Estimates, from a fitted model

The ML-estimated in-plane lattice constant of Ba3DyMn2O9 [P63/mmc] is 5.63 angstroms.

A: Ca4Mn3Cl2O8 [I4/mmm] has an ML-estimated a-axis length of 3.479 Å.